Machine-learning estimates, not calculations

1. cubic LaRu2(110) grown on orthorhombic CaSnO3(001): surrogate r2SCAN+rVV10 (remark: this method failed a lab check: work of separation) work of separation W_sep 2.81 J/m^2
2. cubic YPt3(110) grown on tetragonal TaRu(110): surrogate r2SCAN+rVV10 work of separation W_sep 5.02 J/m^2
3. B1 NdSb(100) grown on rock-salt NbN(100): surrogate r2SCAN+rVV10 work of separation W_sep 1.31 J/m^2
4. Ag(001)/Mg-ended MgB2(0001) (aluminium diboride structure) interface: surrogate r2SCAN+rVV10 (remark: this method has passed no lab check, and failed one on pairs that react) work of separation W_sep 2.29 J/m^2
5. Fd-3m C(100) on I-42d ZnGeAs2(100): surrogate r2SCAN+rVV10 work of separation W_sep 2.89 J/m^2
6. Ce(001) on Si-ended Mo3Si(110) (A15 structure): surrogate r2SCAN+rVV10 (remark: this method has passed no lab check, and failed one on pairs that react) work of separation W_sep 3.16 J/m^2
7. P6222 NbGe2(0001) on Fm-3m Rb2O(111): surrogate r2SCAN+rVV10 (remark: this method failed a lab check: work of separation) work of separation W_sep 0.53 J/m^2
8. Fm-3m ScS(100) on Fd-3m LaNi2(110): surrogate r2SCAN+rVV10 work of separation W_sep 1.83 J/m^2
9. trigonal Pr2O3(0001) grown on cubic CaO(100): surrogate r2SCAN+rVV10 work of separation W_sep 0.98 J/m^2
10. rhombohedral InSe(0001) grown on hexagonal K3Sb(0001): surrogate r2SCAN+rVV10 work of separation W_sep 0.34 J/m^2
11. L12 NbRh3(100) grown on WC-type ZrTe(11-20): surrogate r2SCAN+rVV10 work of separation W_sep 3.06 J/m^2
12. orthorhombic SrSn(010) grown on orthorhombic BiTaO4(110): surrogate r2SCAN+rVV10 (remark: this method failed a lab check: work of separation) work of separation W_sep 1.51 J/m^2